Machine-learning estimates for possibly hypothetical materials (not simulated directly)

With ML-DFT-HSE06, we obtain for Rb8K8Mg7CoO16 [#8] a predicted band-gap energy of 2.95 eV.
Calculations on Fm-3m PtIn2(110) on Fd-3m Ti2C(110) with ML-r2SCAN+rVV10 (remark: this method failed a lab check) yield a work of separation of 3.13 J m-2.
Calculations on the (010) surface of La2Tm6S8O5 [P21/c] (from the bulk band edges) with ML-DFT-r2SCAN (remark: 4f levels left out) yield an ionization potential (IP) of 5.14 eV.
With ML-DFT-HSE06, we obtain for a nickel vacancy in NiYAsO4 [#82] (remark: further charges may be stable) an ε(-/0) − Ev of 1.06 eV.